# ML estimates (not simulated directly)

ML-DFT (r2SCAN) run on La2Ag2O2TeSe [P4mm] finished: ε∞ = 7.18
ML-DFT (r2SCAN) run on BaCu3B8O16 [P-1] finished: ε∞ = 3.05
ML-DFT (r2SCAN) run on Ni3Ba2Cs9H19 [P2] finished: ε∞ = 3.42
ML-r2SCAN and r2SCAN+rVV10 run on PbCN2 (lead carbodiimide) [P21/c] finished: ε∞ = 5.76